Machine-learning estimates, not calculations

hafnium(IV) oxide (No. 29), Ni hopping between interstitial positions, polar orthorhombic, charge state +1; ML-predicted DFT-HSE06; migration barrier 1.74 eV
zirconium(IV) silicate (No. 141), Lu hopping between interstitial positions, zircon-type, charge state +1; ML-estimated DFT-r2SCAN; migration barrier 0.3 eV
calcium difluoride (No. 225), Se hopping between interstitial positions, fluorite-type, charge state 0; ML-DFT-r2SCAN; migration barrier 0.65 eV
carborundum (No. 186), migration of the Ti_{Si}–v_{Si} pair, 4H, charge state 0; surrogate DFT-HSE06; migration barrier 5.85 eV
aluminum(III) oxide (No. 12), migration of the P_{Al}–v_{Al} pair, θ-phase, charge state -1; ML-predicted DFT-r2SCAN; migration barrier 3.57 eV
BAs (F-43m), La migration by the vacancy mechanism, zinc-blende, on B's site, paired with a vacancy of B, charge +1; ML-DFT-r2SCAN; migration barrier 4.07 eV
red copper oxide (No. 224), Pd hopping between interstitial positions, cuprite, charge state +2; estimated DFT-r2SCAN; migration barrier 0.82 eV
BN (F-43m), Au migration by the interstitial mechanism, zinc-blende, charge +1; ML-estimated DFT-r2SCAN; migration barrier 1.27 eV
zinc telluride (No. 216), migration of the Mn_{Zn}–v_{Zn} pair, zinc-blende, charge state -2; estimated DFT-r2SCAN; migration barrier 1.29 eV
titanium(IV) oxide (No. 141), migration of the Fe_{Ti}–v_{Ti} pair, anatase, charge state 0; surrogate DFT-r2SCAN; migration barrier 2.28 eV
gallium(III) antimonide (No. 216), Ca hopping between interstitial positions, zinc-blende, charge state +2; ML-estimated DFT-r2SCAN; migration barrier 1.27 eV
yttrium aluminium garnet (No. 230), vanadium hopping between interstitial positions, garnet, charge state 0; estimated DFT-r2SCAN; migration barrier 0.77 eV
lithium metatantalate (No. 161), In hopping between interstitial positions, rhombohedral, charge state +3; ML-DFT-r2SCAN; migration barrier 2.39 eV